Estimated by a model fitted to DFT

formula	symmetry	system	theory	migration barrier [eV]
SiC	P63mc	Ba migration by the vacancy mechanism, 4H, on C's site, paired with a vacancy of C, charge -4	ML-DFT-r2SCAN	4.36
GeO2	P3121	Cr migration by the interstitial mechanism, α-quartz, charge 0	ML-DFT-r2SCAN	0.82
rutile TiO2	-	interstitial fluorine (F(i)) diffusion, singly positive	estimated DFT-HSE06	2.03
fluorite-type CaF2	-	calcium-vacancy-assisted migration of calcium-site tantalum, singly negative	surrogate DFT-r2SCAN	2.8
β-Si3N4	-	interstitial boron (B(i)) diffusion, net charge 0	ML-DFT-r2SCAN	1.09
tetragonal ZrO2	-	interstitial lutetium (Lu(i)) diffusion, triply positive	estimated DFT-HSE06	2.5
bixbyite Y2O3	-	interstitial cobalt (Co(i)) diffusion, doubly positive	ML-predicted DFT-r2SCAN	1.06
garnet Y3Al5O12	-	interstitial carbon (C(i)) diffusion, net charge +4	surrogate DFT-r2SCAN	1.44
corundum Al2O3	-	interstitial palladium (Pd(i)) diffusion, triply positive	estimated DFT-r2SCAN	3.17
ordered ferroelectric HfZrO4	-	interstitial phosphorus (P(i)) diffusion, triply positive	surrogate DFT-r2SCAN	1.45
zinc-blende GaSb	-	interstitial manganese (Mn(i)) diffusion, doubly positive	ML-estimated DFT-r2SCAN	0.58
α-quartz SiO2	-	interstitial hafnium (Hf(i)) diffusion, net charge 0	ML-DFT-HSE06	1.02
rhombohedral YOF	-	interstitial titanium (Ti(i)) diffusion, doubly positive	ML-predicted DFT-HSE06	1.91